Compound; Symmetry; System; Functional; Result
Na1 Se3 V1; #36; -; ML-r2SCAN+rVV10; mean κ_lat at 300 K with no phonon–isotope scattering (r2SCAN phonon BTE) 0.95 W/mK
B2 Ba1 Be3 F2 O6; #147; 300 K; ML-r2SCAN meta-GGA; lattice thermal conductivity κ_pure of isotopically pure material 6.8 W/mK
Ag2 Mg1 Si3 Te10; #1; 300 K; ML-r2SCAN+rVV10; lattice thermal conductivity κ_pure of isotopically pure material 0.59 W/mK
Cs1 O2 Rh1; #166; 300 K; ML-r2SCAN meta-GGA; lattice thermal conductivity κ_pure of isotopically pure material 19.1 W/mK
Bi2 Ni3 O8 Pt1; #12; 300 K; ML-r2SCAN+U; lattice thermal conductivity κ_pure of isotopically pure material 7.6 W/mK
Cs3NiH4AuBr2; P4/nmm; temperature: 300; ML-r2SCAN meta-GGA; mean κ_lat at 300 K with no phonon–isotope scattering (r2SCAN phonon BTE) 0.55 W/mK
La1 Li3 S9 Tl1; #11; 300 K; ML-r2SCAN+rVV10; lattice thermal conductivity κ_pure of isotopically pure material 0.98 W/mK
Ru1 Sb1 Te1; #14; 300 K; ML-r2SCAN meta-GGA; lattice thermal conductivity κ_pure of isotopically pure material 19.7 W/mK
Al1 In2 O4; #12; 300 K; ML-r2SCAN meta-GGA; lattice thermal conductivity κ_pure of isotopically pure material 10.9 W/mK
B6 C1 Li1; #71; temperature: 300; ML-r2SCAN meta-GGA; mean κ_lat at 300 K with no phonon–isotope scattering (r2SCAN phonon BTE) 41 W/mK
Al2 Cd1 N4 Sn1; #31; -; ML-r2SCAN meta-GGA; mean κ_lat at 300 K with no phonon–isotope scattering (r2SCAN phonon BTE) 40 W/mK
In3 Ni1 Pd1 S6 Zn1; #2; 300 K; ML-r2SCAN meta-GGA; lattice thermal conductivity κ_pure of isotopically pure material 2.47 W/mK